crystal & symmetry & theory & unscreened Drude plasma energy [eV] \\
\hline
Y$_2$BiWO$_8$ & Cmmm, No. 65 & ML-r2SCAN & 2.35 \\
Cr$_4$RuPd & F$\bar{4}$3m, No. 216 & ML-r2SCAN & 3.41 \\
Y$_2$Zr$_3$Sb$_2$Rh$_4$ & I4/mmm, No. 139 & ML-r2SCAN & 2.76 \\
AgBi$_2$InSe$_4$ & P2/m, No. 10 & ML-r2SCAN+rVV10 & 1.84 \\
La$_3$Hf$_{10}$Mg$_5$Pd$_3$ & P1, No. 1 & ML-r2SCAN & 1.90 \\
HgZr$_4$S$_8$ & R$\bar{3}$m, No. 166 & ML-r2SCAN & 1.87 \\
Ca8Sb5As & I-4 & ML-r2SCAN+rVV10 & 2.02 \\
WPd$_2$Ga$_3$ & Cmmm, No. 65 & ML-r2SCAN & 4.86 \\
YZrCu$_6$ & Pnma, No. 62 & ML-r2SCAN & 3.62 \\
Ca$_2$Hf$_2$Zn$_3$Cu & Fm$\bar{3}$m, No. 225 & ML-r2SCAN & 3.67 \\
YSc2CuAu3Ge2 & Amm2 & ML-r2SCAN & 3.28 \\
YAgAu & Immm, No. 71 & ML-r2SCAN & 4.94 \\
Y5ScPt6 & Cmmm & ML-r2SCAN & 6.35 \\
Ba$_2$SrCr$_3$Cu$_6$Rh$_6$ & P6/mmm, No. 191 & ML-r2SCAN & 2.62 \\
ZrNbB$_3$ & Cmcm, No. 63 & ML-r2SCAN & 4.11 \\
Fe2Pd7Pt2 & P-1 & ML-r2SCAN & 4.30 \\
Sr$_8$MgZn$_2$ & C2/m, No. 12 & ML-r2SCAN & 1.97 \\
Rh$_2$IrZn & P4/mmm, No. 123 & ML-r2SCAN & 6.32 \\
Ni3Hf4Ge2 & P-62m & ML-r2SCAN & 3.08 \\
MoCu & P4/nmm, No. 129 & ML-r2SCAN & 5.68 \\
Sr$_2$OsAu & P4/mmm, No. 123 & ML-r2SCAN & 4.25 \\
Gd$_3$Zn$_2$Te$_3$Rh & I4mm, No. 107 & ML-r2SCAN & 2.18 \\
SrLa2SnC & P4/mmm & ML-r2SCAN & 1.70 \\
Ti$_2$Al & Cmcm, No. 63 & ML-r2SCAN & 2.42 \\